Estimated by a model fitted to DFT

compound & functional & remark & result \\
\hline
P6/mmm YSi2(10-10) on P41212 TeO2(100) & ML-r²SCAN+rVV10 & this method failed a lab check: work of separation & work of interfacial separation 0.59 J/m² \\
KMgF3(100) [Pm-3m] on PtP2(100) [Pa-3] & ML-r²SCAN+rVV10 & - & work of interfacial separation 0.46 J/m² \\
P4132 Ta3Al2C(110) on Pm-3n V3Sb(110) & ML-r²SCAN+rVV10 & - & work of interfacial separation 5.61 J/m² \\
TiAlN2(001) [P4/mmm] [rock salt (100)] on Ga2AsP(001) [P-4m2] [zincblende (100)] & ML-r²SCAN+rVV10 & this method failed a lab check: work of separation & work of interfacial separation 1.34 J/m² \\
TaTe4(100) [P4/mcc] on RuSi(100) [P213] & ML-r²SCAN+rVV10 & this method failed a lab check: work of separation & work of interfacial separation 1.39 J/m² \\
Immm K2PtS2(011) on P-3m1 Ge2As2Te5(0001) & ML-r²SCAN+rVV10 & - & work of interfacial separation 0.35 J/m² \\
SrPd2(110) [Fd-3m] on SrNbO3(100) [Pnma] & ML-r²SCAN+rVV10 & - & work of interfacial separation 1.99 J/m² \\
TiS2(0001) [P-3m1] on MgGeP2(101) [I-42d] & ML-r²SCAN+rVV10 & - & work of interfacial separation 0.67 J/m² \\
Ti-terminated CaTiO3(010) covered by Ag(001) & ML-r²SCAN+rVV10 & this method failed a lab check: a work of adhesion's change between two substrates & work of separation (WoS) 0.86 J/m² \\
SrHg(100) [Pm-3m] on BaHfN2(001) [P4/nmm] & ML-r²SCAN+rVV10 & this method failed a lab check: work of separation & work of interfacial separation 0.98 J/m² \\
Sr-terminated SrZrO3(101) covered by CuZn(110) & ML-r²SCAN+rVV10 & this method failed a lab check: a work of adhesion's change between two substrates & work of separation (WoS) 1.08 J/m² \\
β-silicon nitride-structured Si3N4(0001) covered by Y(0001) & ML-r²SCAN+rVV10 & this method failed its lab check & work of separation (WoS) 3.11 J/m² \\